| compound | symmetry | system | theory | result |
|---|---|---|---|---|
| Ba3 Cl2 O5 Sc2 | I4/mmm, No. 139 | at a temperature of 300 K | ML-r2SCAN meta-GGA | lattice thermal conductivity without isotope scattering 3.2 W/(m K) |
| AgIn5Se8 | C2 | temperature: 300 | ML-r2SCAN meta-GGA | direction-averaged phonon thermal conductivity of the isotopically pure crystal at 300 K from the Boltzmann transport equation with r2SCAN 1.8 W/(m K) |
| Ca1 Li2 S2 | P-3m1, No. 164 | at a temperature of 300 K | ML-r²SCAN+rVV10 | lattice thermal conductivity without isotope scattering 9 W/(m K) |
| InSiS | R-3m | - | ML-r²SCAN+D4 | direction-averaged phonon thermal conductivity of the isotopically pure crystal at 300 K from the Boltzmann transport equation with r2SCAN 20 W/(m K) |
| Ge5 O3 Te4 Y1 | Pmn21, No. 31 | at a temperature of 300 K | ML-r²SCAN+rVV10 | lattice thermal conductivity without isotope scattering 1.6 W/(m K) |
| LiBe4TlZn15S21 | P212121 | at 300 K | ML-r2SCAN meta-GGA | lattice thermal conductivity without isotope scattering 7 W/(m K) |
| In2 Mg1 S3 Se1 | P1, No. 1 | at a temperature of 300 K | ML-r²SCAN+rVV10 | lattice thermal conductivity without isotope scattering 6 W/(m K) |
| DyVSeS | P-1 | - | ML-r²SCAN+rVV10 | direction-averaged phonon thermal conductivity of the isotopically pure crystal at 300 K from the Boltzmann transport equation with r2SCAN 5 W/(m K) |